# Estimates from a network trained on simulations for known or invented materials (not calculations)

With ML-HSE, we obtain for KLiY2O4 [R3m, no. 160] an optical permittivity ε_opt of 3.22.
Calculations on Bi3Mn on top of a-HfSiO4 with ML-r²SCAN (remark: a learned potential made the glass) yield an unrelaxed Wad of 0.11 J m-2.
Calculations on amorphous SiO2/HfO2 with a mixed-oxide dipole layer (50% Ga, 50% Th) with ML-r²SCAN (remark: a learned potential made the glass; this method failed a lab check; the HfO2 is largely crystalline) yield a threshold voltage shift ΔVth of -0.144 V.
Calculations on cubic InSb (100) covered by CaFe2O4-type SrY2O4 (001) with ML-r²SCAN+rVV10 with HSE06 band edges yield a valence band lineup (SrY2O4 measured from InSb) of -3.21 eV.